crystal & symmetry & system & theory & remark & result \\
\hline
Sr(AsF6)(BF4) & Pnma & (011) surface & ML-r2SCAN & - & surface energy 0.2 J/m2 \\
orthorhombic barium germanate & - & Ba vacancy (Vac_Ba) diffusion, ion charge: 2, path: the easiest & ML-r2SCAN on a learned potential's paths & - & migration barrier 0.9 eV \\
TaRu on an InAs (100) substrate & - & - & ML-r2SCAN with HSE06 band edges & this method failed a lab check & electron barrier -0.4 eV \\
Ag3Sb on a GaN (10-10) substrate & - & - & ML-r2SCAN with HSE06 band edges & this method failed a lab check & electron barrier 1.3 eV \\
lithium triniobate (LiNb3O8) & C2/c & interstitial O & ML-HSE06 & further charges may be stable & transition level above valence band (+1/0) 1.9 eV \\
TiGe3N5 (01-15) & R-3m & - & ML-r2SCAN & - & work function 4.9 eV \\
Zr3C2O2 & R-3m & (0001) surface & ML-r2SCAN & - & surface energy 0.4 J/m2 \\
amorphous Si88Al4Mg5B3 oxynitride with 7% N & - & - & ML-r2SCAN with HSE06's shift & a learned potential made the glass; this method failed a lab check & estimated Tauc gap 6.7 eV \\
WPd3Ir2 & P4/mmm & - & ML-r2SCAN & - & shear modulus 117 GPa \\
Mg2BeO3 & P2_1/m & - & ML-r2SCAN & - & estimated band gap 5.7 eV \\
a-BP (atomic ratio B:P = 73:27) & - & - & ML-r2SCAN & a learned potential made the glass & formation energy -0.1 eV/atom \\
In3GaTe6 & Pnma & - & ML-r2SCAN & - & bulk modulus 18 GPa \\
a-Ta24.12Al5.5Zn0.92O69.47 & - & - & ML-r2SCAN+rVV10 & a learned potential made the glass & Young's modulus 94 GPa \\
Fe (110)–ZnF2 (110) (rutile structure) interface & - & - & ML-r2SCAN+rVV10 with HSE06 band edges & - & electron barrier 1.7 eV \\
Si0.40625Ge0.59375/GaAs0.1875P0.8125, coherently strained to (001)-oriented Si0.375Ge0.625 & - & - & ML-HSE06+SOC & this method failed a lab check & electron barrier from the first layer into the second 0.1 eV \\
Mo2C (010) (Pbcn)/AuI (001) (P4_2/ncm) & - & - & ML-r2SCAN+rVV10 with HSE06 band edges & this method failed a lab check & electron barrier 1.6 eV \\
a-Al0.6P0.4O1.16N0.5/GaN heterojunction & - & - & ML-r2SCAN with hybrid band edges & a learned potential made the glass; this method failed a lab check & electron barrier 3.2 eV \\
RaAlF5 & P6_3mc & - & ML-r2SCAN & - & hole mass 10 m_e \\
Pb3TeSe2 & P-3m1 & (0001) surface & ML-r2SCAN & - & surface energy 0.3 J/m2 \\
Li2O & Fm-3m & interstitial H & ML-r2SCAN with HSE06 band edges & further charges may be stable & transition level above valence band (+1/0) 4.2 eV \\
a-Nd0.9Y0.1O1.5/Si heterojunction & - & - & ML-r2SCAN with hybrid band edges & a learned potential made the glass; this method failed a lab check; 4f levels left out & electron barrier 1.6 eV \\
Ru (0001)–SnO2 (101) (rutile structure) interface & - & - & ML-r2SCAN+rVV10 & this method failed a lab check & work of separation 2.5 J/m² \\
a-Zr19La19O52.7N9.3 & - & - & ML-r2SCAN+rVV10 & a learned potential made the glass & Young's modulus 101 GPa \\
CaLa2ScCu4Pt3 & I4/mmm & - & ML-r2SCAN & - & plasma frequency 3.8 eV \\